Machine-learning estimates, not calculations

According to ML-estimated HSE06, the Bi-on-Si substitution with one Be atom in place of a host Si atom as its nearest neighbour in 3C-SiC has a binding energy when E_F lies at mid-gap of 1 eV.

According to ML-estimated HSE06, the La_Hf-F_i pair in monoclinic HfO2 [P21/c] has a binding energy for La_Hf(-1) + F_i(-1) → La_Hf–F_i(-2) of 0.43 eV.